A fitted model's guesses for possibly hypothetical materials (not simulated directly):

Zn4Co3Ge2Rh3 in P4/nmm, no. 129 by ML-DFT (r2SCAN) -> bulk resistivity at room temperature 10.4 μΩ cm
SrAlB4 in P6/mmm by ML-DFT (r2SCAN) -> bulk resistivity at room temperature 12.8 μΩ cm
Sc3InN2 in P63/mmc, no. 194 by ML-DFT-PBEsol -> bulk resistivity at room temperature 18.1 μΩ cm
Hf3N in P4/mnc, no. 128 by ML-DFT (r2SCAN) -> bulk resistivity at room temperature 64 μΩ cm
LuScAs2 in I41/amd, no. 141 by ML-DFT (r2SCAN) -> bulk resistivity at room temperature 24.2 μΩ cm
Y2FeCo8Ni in F-43m, no. 216 by ML-PBEsol with spin–orbit coupling -> bulk resistivity at room temperature 42.0 μΩ cm
Pd5Cu2Ag2 in P-1 by ML-DFT-PBEsol -> bulk resistivity at room temperature 6.5 μΩ cm
SmNbB4 in Cmmm by ML-DFT (r2SCAN) -> bulk resistivity at room temperature 20.9 μΩ cm
Zr4Fe4Sb3W in I4/mmm, no. 139 by ML-DFT-PBEsol -> bulk resistivity at room temperature 69 μΩ cm
Mn4Nb3B12Mo in Pmmn, no. 59 by ML-PBEsol with spin–orbit coupling -> bulk resistivity at room temperature 39.4 μΩ cm
RhNi3Be4 in Im-3m, no. 229 by ML-DFT (r2SCAN) -> bulk resistivity at room temperature 4.20 μΩ cm
NpMo2Ge2 in I-42m, no. 121 by ML-DFT-PBEsol -> bulk resistivity at room temperature 118 μΩ cm
SmPd4Pt5 in P4/mmm, no. 123 by ML-DFT (r2SCAN) -> bulk resistivity at room temperature 24.8 μΩ cm
ScIrSi in P-62m, no. 189 by ML-DFT (r2SCAN) -> bulk resistivity at room temperature 35.0 μΩ cm
ScCd2InHg4Rh2 in P31m by ML-DFT (r2SCAN) -> bulk resistivity at room temperature 33.3 μΩ cm
Mo2Al in P-31m by ML-DFT-PBEsol -> bulk resistivity at room temperature 32.8 μΩ cm
YPtSn in P-62m, no. 189 by ML-DFT (r2SCAN) -> bulk resistivity at room temperature 28.9 μΩ cm
ZrSc2Al2Ge2 in P-1, no. 2 by ML-DFT (r2SCAN) -> bulk resistivity at room temperature 36.6 μΩ cm
BaWV2C6 in P2221, no. 17 by ML-DFT (r2SCAN) -> bulk resistivity at room temperature 86 μΩ cm
ZrTaPbC in P63/mmc, no. 194 by ML-PBEsol with spin–orbit coupling -> bulk resistivity at room temperature 19.1 μΩ cm
BrPt in Cmcm by ML-DFT (r2SCAN) -> bulk resistivity at room temperature 36.4 μΩ cm
YMgZn11 in P63/mmc, no. 194 by ML-DFT (r2SCAN) -> bulk resistivity at room temperature 13.5 μΩ cm
Ca7Ag2Sn25Rh3 in P4/mmm, no. 123 by ML-DFT (r2SCAN) -> bulk resistivity at room temperature 66 μΩ cm
CuInGa2 in Cmcm, no. 63 by ML-DFT-PBEsol -> bulk resistivity at room temperature 13.0 μΩ cm